Estimates, from a fitted model

# ML-estimated lowest direct gap [electron volts]; ML-estimated Debye temperature [kelvins]; ML-estimated bulk modulus [GPa]; ML-estimated melting point [kelvins]
ZrAsBr: 1.35, 213, 28.8, 1397
Ca0.87Fe0.13O: 3.52, 586, 121, 2108
Sb3P3N10: 3.26, 424, 81, 1079
Al1.02In1.96Ga1.02P3Sb: 1.72, 320, 71, 1221
EuIn3O6: 2.58, 396, 167, 2067
Bi0.0222Cd0.9894Se0.3954Te0.593: 1.31, 166, 46.0, 1306
R-3c Rb3Er2Br9: 5.13, 135, 15.1, 1024
(OH3NH3)3Bi2Br9: 3.51, 176, 15.4, 512
Rb2Cr3Cl4O20: 3.22, 238, 16.7, 491
Cl4CuNa2: 2.72, 225, 21.6, 647
Sr2PI: 2.52, 217, 31.5, 1683
TiAg4Se4: 1.54, 166, 40.4, 1002
Cs3ZnF5: 8.06, 181, 23.8, 889
Al2ZnSb5IO11: 3.75, 281, 47.0, 1213
NaMnBO3: 3.78, 502, 88, 1377
Dy3MoI3O5: 1.78, 224, 55, 1697
Li2Nb4O11: 3.85, 480, 111, 1618
LuPdCl5: 2.86, 159, 16.3, 780
RbBaAsO4: 6.19, 288, 50.0, 1497
Cd2Bi2O7: 1.46, 332, 141, 1319
cubic SnPb1.4Zn0.6Se3 (Fm-3m): 0.71, 181, 48.6, 1082
Ni0.75Mo0.25ReO4: 0.95, 460, 217, 1467
CuFe2Se2: 0.65, 235, 54, 1141
Hg3TeBr4: 2.80, 107, 18.0, 596